# Machine-learning estimates for materials that may not exist (not simulated directly)

With ML-r2SCAN+rVV10 with HSE06 band edges, we obtain for a Sb-on-Se substitution in AgInP2Se6 (space group P-31c, No. 163) (remark: further charges may be stable) an acceptor ionization energy (0/1−) of 0.97 eV.
Calculations on a Te antisite on the Zn site in Zn3Se2Te (space group Cc, No. 9) with ML-DD-RSH-CAM (remark: further charges may be stable) yield an acceptor ionization energy (0/1−) of 1.89 eV.
With ML-r2SCAN with HSE06 band edges, we obtain for C on N's site in GaAl2N3 (space group Cm) (remark: further charges may be stable) an acceptor ionization energy (0/1−) of 1.55 eV.
Calculations on a Ca antisite on the N site in Ca7GeN6 (space group Pbcn, No. 60) with ML-r2SCAN with HSE06 band edges (remark: further charges may be stable) yield an acceptor ionization energy (0/1−) of 2.27 eV.
With ML-hybrid DFT (HSE06), we obtain for a Li-on-Zn substitution in Mg3ZnS4 (space group P-43m, No. 215) (remark: further charges may be stable) an acceptor ionization energy (0/1−) of 0.74 eV.
Calculations on a S-on-Te substitution in BaCaTe4 (space group P4/nbm, No. 125) with ML-r2SCAN+rVV10 with HSE06 band edges (remark: further charges may be stable) yield an acceptor ionization energy (0/1−) of 0.74 eV.
With ML-hybrid DFT (HSE06), we obtain for Al on Si's site in Si3N4 (space group P31c) (remark: further charges may be stable) an acceptor ionization energy (0/1−) of 0.66 eV.
With ML-r2SCAN with HSE06 band edges, we obtain for an Ag monovacancy in Ag3LuO3 (space group R-3c, No. 167) (remark: further charges may be stable) an acceptor ionization energy (0/1−) of 0.37 eV.
Calculations on a Nb-on-Ti substitution in TiGeO4 (space group Cmmm, No. 65) with ML-hybrid DFT (HSE06) (remark: further charges may be stable) yield an acceptor ionization energy (0/1−) of 3.28 eV.
With ML-r2SCAN with HSE06 band edges, we obtain for Rh on F's site in YF3 (space group P63/m) (remark: further charges may be stable) an acceptor ionization energy (0/1−) of 6.27 eV.
With ML-hybrid DFT (HSE06), we obtain for an Y antisite on the Ce site in CeY4Np3Cl20 (space group P2_1/m, No. 11) (remark: further charges may be stable) an acceptor ionization energy (0/1−) of 1.97 eV.
With ML-hybrid DFT (HSE06), we obtain for an Ag monovacancy in Ag3RhHfO5 (space group P31m, No. 157) (remark: further charges may be stable) an acceptor ionization energy (0/1−) of 0.28 eV.